Crystal & Functional & Remark & Threshold voltage shift [V] \\
\hline
amorphous SiO2–HfO2 dielectric stack incorporating a layer of Be–P–O with cation fractions of 50% Be and 50% P & ML-r²SCAN & a learned potential made the glass; this method failed a lab check; the HfO2 is largely crystalline & -0.133 \\
amorphous SiO2/HfO2 with an oxide layer of 50% Gd and 50% Yb & ML-r²SCAN & a learned potential made the glass; this method failed a lab check; the HfO2 is largely crystalline & -0.374 \\